Rough figures, taken from calculations and perturbed at random.

The approximate DFT (r2SCAN) prediction for the activation energy of diffusion of vacancy-mediated vanadium diffusion on the Ti sublattice in hcp titanium (remark: The search reached its limit of time before it had tried every likely hop, so a lower path is likelier than usual) is 3.0 eV.
The approximate DFT (r2SCAN) data give the binding energy (positive if they attract) (Al_Si(-1) + Y_Zr(-1) → Al_Si–Y_Zr(-2)) for an Y-on-Zr substitution complexed with an Al-on-Si substitution (YZr–AlSi) in zircon-type ZrSiO<sub>4</sub> as -0.60 eV.
The valence offset (film less substrate) for the MgCl<sub>2</sub>(0001)/HgCdTe<sub>2</sub>(100) [zincblende (110)] interface, according to approximate r²SCAN+rVV10 with HSE06 band edges, is -4.29 eV.
If approximate hybrid DFT (HSE06) is used for thallium occupying the germanium site at the interface of GaAs grown on (001)-oriented germanium (impurity sheet density 1.55×10¹⁴ cm⁻²), the resulting segregation energy (from the interior of Ge) is -0.6 eV.
In the approximate hybrid DFT (HSE06) description of In on Hf's site next to Y on Hf's site in monoclinic HfO2 (P21/c) (remark: the host may rearrange around In_Hf–Y_Hf(0)), the binding energy (positive if they attract) (between neutral defects) is about 1.25 eV.
Going by approximate hybrid DFT (HSE06), the binding energy (positive if they attract) (Ta_Zr(+1) + O_i(-2) → Ta_Zr–O_i(-1)) for an O interstitial complexed with a Ta-on-Zr substitution (O<sub>i</sub>–Ta<sub>Zr</sub>) in m-zirconium(IV) oxide should be 0.26 eV.
According to approximate hybrid DFT (HSE06), the segregation energy (from the interior of Al0.5Ga0.5As) for In replacing Al or Ga at the interface of Al<sub>0.5</sub>Ga<sub>0.5</sub>As grown on GaAs(001) (impurity sheet density 1.56×10¹⁴ cm⁻²) equals 0.01 eV.
What does approximate DFT (r2SCAN) give for the segregation energy (from the interior of In0.25Ga0.75As) of the P-on-As substitutional defect at the interface of In<sub>0.25</sub>Ga<sub>0.75</sub>As on (001)-oriented GaAs (impurity sheet density 1.56×10¹⁴ cm⁻²)? about -0.04 eV.
With exchange and correlation described by approximate DFT (r2SCAN), the migration barrier (in all three dimensions) for V<sub>B</sub>-mediated Zr<sub>B</sub> diffusion in zinc-blende boron nitride (-2 charge state) is 5.32 eV.
